# Output of a DFT surrogate for real and hypothetical materials (not simulated directly)

compound; method; remark; Schottky barrier height for electrons [eV]
RuO₂(101) [P4₂/mnm] deposited on La₂Si₂O₇(001) [P2₁/c]; ML-r2SCAN+rVV10 with HSE06 band edges; this method failed a lab check; 4.2
CrB₄(001) [Pnnm] deposited on Si(111) [Fd3̄m]; ML-r2SCAN+rVV10 with HSE06 band edges; this method failed a lab check; 0.5
P-62m TaN(11-20) on Imma Zn2SnO4(001) [spinel (100)]; ML-r2SCAN+rVV10 with HSE06 band edges; this method failed a lab check; 0.7
Pm-3m SrHg(110) on Fm-3m LaP(100); ML-r2SCAN+rVV10 with HSE06 band edges; this method failed a lab check; -0.5
ScGe₂(010) [Cmcm] deposited on SnO₂(100) [P4₂/mnm]; ML-r2SCAN+rVV10 with HSE06 band edges; this method failed a lab check; -0.6
F-43m NiMnSb(111) on R-3 CaPdF6(01-12); ML-r2SCAN+rVV10 with HSE06 band edges; this method failed a lab check; 0.9
Pm-3m NdZn(110) on Pnma GdGaO3(001); ML-r2SCAN+rVV10 with HSE06 band edges; "this method failed a lab check; 4f levels left out"; 1.9
YAg(110) [Pm3̄m] deposited on RuSi(110) [P2₁3]; ML-r2SCAN+rVV10 with HSE06 band edges; this method failed a lab check; 0.5
Fm-3m LaS(100) on Fm-3m Cs2PtCl6(110); ML-r2SCAN+rVV10 with HSE06 band edges; this method failed a lab check; 0.6
Pm-3m MgAu(110) on Cm InGa3N4(010) [wurtzite (11-20)]; ML-r2SCAN+rVV10 with HSE06 band edges; this method failed a lab check; 0.6
Fm-3m LaSb(100) on Cc Cu2SiS3(010); ML-r2SCAN+rVV10 with HSE06 band edges; this method failed a lab check; 1.3
CoAl(100) [Pm3̄m] deposited on ScF₃(100) [Pm3̄m], fit 3; ML-r2SCAN+rVV10 with HSE06 band edges; this method failed a lab check; 2.2
TaB₂(0001) [P6/mmm] deposited on BaTe₂(112) [I4/mcm]; ML-r2SCAN+rVV10 with HSE06 band edges; this method failed a lab check; 0.6
VNi₃(001) [I4/mmm] deposited on Sc₂S₃(001) [Fddd]; ML-r2SCAN+rVV10 with HSE06 band edges; this method failed a lab check; 0.2
IrO₂(100) [P4₂/mnm] deposited on BaHfN₂(001) [P4/nmm], fit 2; ML-r2SCAN+rVV10 with HSE06 band edges; this method failed a lab check; 1.8
SrAg₅(0001) [P6/mmm] deposited on Li₃As(0001) [P6₃/mmc]; ML-r2SCAN+rVV10 with HSE06 band edges; this method failed a lab check; 0.2
Ti₂InN(0001) [P6₃/mmc] deposited on BaF₂(111) [Fm3̄m], fit 2; ML-r2SCAN+rVV10 with HSE06 band edges; this method failed a lab check; 1.8
Pm(0001) [P6₃/mmc] deposited on Bi₂O₂Se(112) [I4/mmm]; ML-r2SCAN+rVV10 with HSE06 band edges; "this method failed a lab check; 4f levels left out"; -0.6
Co₂FeGa(100) [Fm3̄m] deposited on MgIn₂S₄(100) [Fd3̄m]; ML-r2SCAN+rVV10 with HSE06 band edges; this method failed a lab check; 0.5
LaPt₂(100) [Fd3̄m] deposited on KHgF₃(110) [Pm3̄m]; ML-r2SCAN+rVV10 with HSE06 band edges; this method failed a lab check; 0.0
Fe₂B(101) [I4/mcm] deposited on Ba₄Ta₂O₉(0001) [P6₃/m]; ML-r2SCAN+rVV10 with HSE06 band edges; this method failed a lab check; 2.2
Ti(0001) [P6₃/mmc] deposited on Zn₂V₂O₇(021) [C2/m]; ML-r2SCAN+rVV10 with HSE06 band edges; this method failed a lab check; 0.2
HoTl(110) [Pm3̄m] deposited on Pr₂O₂S(011̄1) [P3̄m1]; ML-r2SCAN+rVV10 with HSE06 band edges; "this method failed a lab check; 4f levels left out"; 0.6
ZrTe₅(010) [Cmcm] deposited on CaCl₂(100) [Pnnm], fit 4; ML-r2SCAN+rVV10 with HSE06 band edges; this method failed a lab check; 2.9